- Ga2SiO5 (100) surface [Imm2], from the bulk band edges: ML-HSE06 ionization energy 8.9 eV
- HfTaO3N [Amm2], (021) surface, from the bulk band edges: ML-HSE06 ionization energy 7.3 eV
- AcAgSe2O8 (010) surface [P-1], from the bulk band edges: ML-r2SCAN ionization energy 6.9 eV
- V7IrCa12O32 (001) surface [P1], from the bulk band edges: ML-HSE06 ionization energy 5.5 eV
- MgSm6Ge2S14 (0001) surface [P3], from the bulk band edges: ML-r²SCAN+rVV10 (remark: 4f levels left out) ionization energy 5.8 eV
- VBaOF4 (110) surface [Fdd2], from the bulk band edges: ML-r²SCAN+U ionization energy 6.2 eV
- SrAl2ThO6 [I-42m], (103) surface, from the bulk band edges: ML-HSE06 ionization energy 7.4 eV
- InSe (0001) surface [P-6m2], from the bulk band edges: ML-HSE06 ionization energy 5.7 eV
- V2B2N2(BF4)F3 [P312], (10-11) surface, from the bulk band edges: ML-HSE06 ionization energy 5.8 eV
- GaInSe3 [R-3], (0001) surface, from the bulk band edges: ML-r2SCAN ionization energy 6.3 eV
- MnAcAsO6 (001) surface [P312], from the bulk band edges: ML-r2SCAN ionization energy 4.2 eV
- SnPbCa2Si2O10 (001) surface [P-1], from the bulk band edges: ML-HSE06 ionization energy 7.9 eV
- LiAgZn4Al2O8 [P21/c], (100) surface, from the bulk band edges: ML-r2SCAN ionization energy 5.9 eV
- Cu5O10V2 (1-10) surface [P-1], from the bulk band edges: ML-HSE06 ionization energy 7.5 eV
- IrCs2F6 (10-13) surface [P-3m1], from the bulk band edges: ML-HSE06 ionization energy 7.2 eV
- C12H14O16Zn3 (10-2) surface [P-1], from the bulk band edges: ML-r2SCAN ionization energy 7.0 eV